Surrogate-model predictions

Q: What does ML-estimated HSE06 give for a defect pair of a germanium-for-silicon substitution and hydrogen in an interstitial position in 3C-carborundum (remark: shallow levels aren't counted)?
A: The (+/-) CTL above the VBM is 1.85 eV.